| crystal | space group | case | theory | remark | result |
|---|---|---|---|---|---|
| amorphous As56Se44 | - | - | ML-r2SCAN+D3 | a learned potential made the glass | estimated bandgap without tail states 1.57 eV |
| rhombohedral ordered Mg0.2Cd0.8Te | R3m, no. 160 | Fe_Mg | ML-r2SCAN+rVV10 with HSE06 band edges | further charges may be stable | (0/+1) level relative to the valence band maximum 0.33 eV |